Compound & Space group & Theory & Energy at which direct absorption first reaches 10 per micrometre [eV] \\
\hline
Ti$_{7}$MnPb$_{5}$Ba$_{3}$O$_{24}$ & Cm & ML-r2SCAN+U shifted to the HSE06 gap & 4.30 \\
CuBa$_2$ThTe$_5$ & Cmc2$_1$, #36 & ML-r2SCAN+rVV10 shifted to the HSE06 gap & 1.81 \\
RbVO$_{8}$I$_{2}$ & P2$_{1}$/c & ML-r2SCAN shifted to the HSE06 gap & 4.41 \\
Rb$_{2}$VP$_{3}$WO$_{12}$ & P2$_{1}$2$_{1}$2$_{1}$ & ML-r2SCAN shifted to the HSE06 gap & 4.39 \\
TaCu$_{2}$SmBa$_{2}$O$_{8}$ & P4/mmm & ML-r2SCAN shifted to the HSE06 gap & 3.26 \\
AlFeLi$_{2}$O$_{4}$ & P2/m & ML-r2SCAN+U shifted to the HSE06 gap & 4.31 \\
Hg$_{3}$AsSe$_{4}$I & P6$_{3}$mc & ML-r2SCAN+rVV10 shifted to the HSE06 gap & 2.51 \\
Cs3Br2Cl & P-3m1 & ML-r2SCAN+rVV10 shifted to the HSE06 gap & 6.33 \\